{"formula": "Cd(0001) on ZrO2(101) (tetragonal zirconia structure)", "xc": "ML-r2SCAN+rVV10", "remark": "this method failed a lab check", "work of separation W_sep [J/m²]": 0.51}
{"formula": "cubic tungsten (W)", "sg": "Pm-3n", "case": "Pt at infinite dilution", "xc": "ML-DFT-r2SCAN", "solution energy referenced to the solute's elemental chemical potential [eV]": -0.06}
{"formula": "cubic FeZn50Ti22", "sg": "Ia-3", "xc": "ML-DFT-r2SCAN", "predicted band gap Eg [eV]": 0.00}
{"formula": "melt-quenched amorphous 63SiO2·26.7Y2O3·10.3La2O3", "xc": "ML-DFT-r2SCAN", "remark": "a learned potential made the glass", "zero-frequency dielectric constant": 12.5}
{"formula": "monoclinic vanadium tetraphosphide (VP4)", "sg": "C2/c", "case": "interchange of one V atom and one P atom, charge: 0", "xc": "ML-DFT-r2SCAN", "formation energy of a close antisite pair [eV]": 3.39}
{"formula": "monoclinic W7SnSi16O48", "sg": "C2", "case": "interchange of one W atom and one Sn atom, charge: 0", "xc": "ML-r2SCAN+U", "formation energy of a close antisite pair [eV]": 2.69}
{"formula": "GaAs/Al0.375Ga0.625As on GaAs0.5P0.5(110)", "xc": "ML-HSE06 + spin-orbit coupling", "remark": "this method failed a lab check", "Ev(first layer) - Ev(second layer) [eV]": 0.22}
{"formula": "Im-3m W(110) on I4/mmm Ba2ZrO4(001)", "xc": "ML-r2SCAN+rVV10", "remark": "this method failed a lab check", "work of separation W_sep [J/m²]": 1.19}